Approximate values from a learned model for real and hypothetical materials (not calculations)

| crystal | symmetry | method | longitudinal sound velocity [km/s] |
|---|---|---|---|
| Nb2VSe2S4 | R3m | ML-r2SCAN+rVV10 | 4.18 |
| Au4AsP10 | R3m | ML-r2SCAN | 4.62 |
| Ga2IrNd | Cmcm | ML-r2SCAN | 3.78 |
| RhOsCr12Al25MgTh3 | P3m1 | ML-r2SCAN | 5.99 |
| C16H30N4O2Te2 | P-1 | ML-r2SCAN+rVV10 | 3.31 |
| HfAs | Cmcm | ML-r2SCAN | 4.65 |
| YZrFe2Si2B | Cm | ML-r2SCAN | 6.63 |
| TiMg3F4 | P4/mmm | ML-r2SCAN | 7.14 |
| Sc2SO6 | P42/mnm | ML-r2SCAN | 9.10 |
| LaAsOS2 | C2/m | ML-r2SCAN | 4.11 |
| CdCaP | C2/m | ML-r2SCAN | 4.51 |
| Zn4CuCa5 | P4/mmm | ML-r2SCAN | 4.31 |
| Al4TiSc | F-43m | ML-r2SCAN | 8.26 |
| RbTeS4 | P2/m | ML-r2SCAN+rVV10 | 3.04 |
| Ga6AuSr | Cm | ML-r2SCAN | 3.72 |
| Ag3Cu7FeTi3 | Imm2 | ML-r2SCAN | 4.88 |
| Rh4Sr2Ge3Si | P-4m2 | ML-r2SCAN | 4.84 |
| ReTbBa2O6 | Fm-3m | ML-r2SCAN | 5.48 |
| Ba5SiSe4O4 | P-1 | ML-r2SCAN+rVV10 | 3.77 |
| CoFeRb10O8 | P21/c | ML-r2SCAN+U+rVV10 | 3.57 |
| In2CoMg | Cmcm | ML-r2SCAN | 4.03 |
| InZrPd2 | Fm-3m | ML-r2SCAN | 4.49 |
| AlNiCo2 | I-4m2 | ML-r2SCAN | 6.26 |
| Pt4La3 | R-3 | ML-r2SCAN | 3.24 |
| GaSnNi2La | P4/nmm | ML-r2SCAN | 4.31 |
| Zn4Sc4Mg2Y8O3 | F-43m | ML-r2SCAN+rVV10 | 5.34 |
| Ga2Rb4Se5 | P-1 | ML-r2SCAN+rVV10 | 2.71 |
| Ga7Pt2Sc | I4/mmm | ML-r2SCAN | 4.35 |
| Zn2Al4RhY2 | I4/mmm | ML-r2SCAN | 5.68 |
| Ni3Cu2As | R-3m | ML-r2SCAN | 5.32 |
| CaBa3Se4O16 | I4 | ML-r2SCAN | 4.20 |
| SnBiF5 | P4mm | ML-r2SCAN+rVV10 | 3.05 |